Estimates for ideal, clean interfaces

Ta6S(10-1) (C2/c)/Ti2AlC(0001) (P6_3/mmc) stack / surrogate r²SCAN+rVV10 / ideal work of separation (W_sep) 4.02 J/m2